{"formula": "LiFeRh4Ti6", "sg": "P212121", "xc": "ML-r2SCAN meta-GGA", "K0 [GPa]": 163}
{"formula": "BaTa2MoO6", "sg": "P-62m", "case": "T/K = 300", "xc": "ML-r2SCAN meta-GGA", "κ_lat without phonon-isotope scattering [W/m·K]": 16.5}